Machine-learning estimates, not calculations

Formula	Space group	System	Functional	Remark	Result
ZnTe	-	Sb_Zn–V_Zn pair, q = -1, zinc-blende	ML-predicted HSE06	-	kinetic barrier to long-range diffusion 1.52 eV
tetragonal rutile SnO2	-	Al on Sn's site next to Si on O's site	ML-predicted HSE06	shallow levels aren't counted	+5/+3 level relative to the VBM 1.59 eV
HfZrO4	Pc	nearest-neighbour configuration of the Sb-on-Hf substitution and the Fe_Zr substitutional defect, an ordered alloy	ML-HSE06	shallow levels aren't counted	ε(-1/-3) above the valence band maximum 4.19 eV
β-Ga2O3	C2/m	Hf substituting for Ga paired with the Si-on-Ga substitution at nearest-neighbour distance	ML-estimated HSE06	-	complex binding energy with E_F at mid-gap -0.28 eV
α-quartz SiO2	-	O_Si-K_i complex	surrogate HSE06	-	E_B (neutral) 5.45 eV
monoclinic ZrO2	-	In on Zr's site next to Te on O's site	ML-estimated HSE06	shallow levels aren't counted	thermodynamic charge transition level (+5/+3) from the valence band 0.82 eV
rock-salt TaC	-	Sr_C + V_C complex	surrogate r2SCAN	-	migration barrier 3.9 eV
diamond cubic Si	Fd-3m	O on Si's site next to interstitial H	surrogate HSE06	shallow levels aren't counted	E(+1/0) − E_VBM 0.81 eV
ceria (CeO2)	-	C at an O site next to N in place of one O atom	surrogate HSE06	shallow levels aren't counted	transition level below conduction band (+8/+5) 2.84 eV
monoclinic HfO2	P21/c	Ba_Hf-Cu_Hf complex	ML-HSE06	-	energy released by the reaction Ba_Hf(-1) + Cu_Hf(-1) → Ba_Hf–Cu_Hf(-2) 1.69 eV
bulk 2H-WS2	-	complex of one Al atom in place of a host W atom and P on the W sublattice at nearest-neighbour separation	estimated HSE06	shallow levels aren't counted	-1/-2 level below the conduction band minimum 0.95 eV
molybdenite (MoS2)	P63/mmc	O_S-Zn_Mo pair	estimated HSE06	-	binding energy (positive if they attract) (between neutral defects) 0.38 eV
4H-SiC	-	interstitial Co next to interstitial O	surrogate HSE06	-	binding energy (positive if they attract) (Co_i(+1) + O_i(-2) → Co_i–O_i(-1)) 1.7 eV
tetragonal SrTiO3	-	gallium atom occupying a strontium site next to scandium in place of one titanium atom	estimated HSE06	-	binding energy when E_F lies at the conduction band's bottom -0.05 eV
BeO	-	Fe_Be + V_Be complex [-4], wurtzite	estimated r2SCAN	-	hopping barrier for long-range diffusion 1.95 eV
SiGe, ordered as zinc blende (the real alloy is random)	-	nearest-neighbour configuration of one P atom in place of a host Ge atom and the B_Si substitutional defect	ML-predicted HSE06	-	binding energy with pair and constituents neutral 1.4 eV